ML estimates for real and hypothetical materials (not calculations)

When two-layer PS<sub>2</sub> is calculated with ML-r2SCAN+rVV10 (remark: this method failed a lab check), the separation work is 0.25 J/m2.
We ran ML-r2SCAN+rVV10 on bilayer (IO)2SO4 (remark: this method failed a lab check) and found that its separation work is 0.27 J/m2.
When two-layer InGeTe is calculated with ML-r2SCAN+rVV10 (remark: this method failed a lab check), the separation work is 0.25 J/m2.
We ran ML-r2SCAN+rVV10 on two-layer MnAs<sub>2</sub>Te<sub>4</sub> (remark: this method failed a lab check) and found that its separation work is 0.33 J/m2.
When two-layer Lu<sub>2</sub>CCl<sub>2</sub> is calculated with ML-r2SCAN+rVV10 (remark: this method failed a lab check), the separation work is 0.24 J/m2.
When bilayer ThTe2Br2 is calculated with ML-r2SCAN+rVV10 (remark: this method failed a lab check), the separation work is 0.23 J/m2.
When two-layer TiNbSe<sub>4</sub> is calculated with ML-r2SCAN+rVV10 (remark: this method failed a lab check), the separation work is 0.36 J/m2.
We ran ML-r2SCAN+rVV10 on two-layer SbTe<sub>2</sub> (remark: this method failed a lab check) and found that its separation work is 0.36 J/m2.
We ran ML-r2SCAN+rVV10 on two-layer ZrSiSe<sub>3</sub> (remark: this method failed a lab check) and found that its separation work is 0.29 J/m2.
We ran ML-r2SCAN+rVV10 on two-layer RbTi<sub>3</sub>H<sub>3</sub>O<sub>3</sub> (remark: this method failed a lab check) and found that its separation work is 0.41 J/m2.
When two-layer Bi<sub>2</sub>O<sub>3</sub> is calculated with ML-r2SCAN+rVV10 (remark: this method failed a lab check), the separation work is 0.41 J/m2.
When two-layer Ce<sub>3</sub>AsSe<sub>4</sub>Co is calculated with ML-r2SCAN+rVV10 (remark: this method failed a lab check), the separation work is 0.36 J/m2.
We ran ML-r2SCAN+rVV10 on bilayer FeC2N2S2 (remark: this method failed a lab check) and found that its separation work is 0.22 J/m2.
We ran ML-r2SCAN+rVV10 on two-layer YSe<sub>3</sub> (remark: this method failed a lab check) and found that its separation work is 0.37 J/m2.
We ran ML-r2SCAN+rVV10 on bilayer ZnFe2S4 (remark: this method failed a lab check) and found that its separation work is 0.39 J/m2.
We ran ML-r2SCAN+rVV10 on two-layer MnTaHO<sub>3</sub> (remark: this method failed a lab check) and found that its separation work is 0.49 J/m2.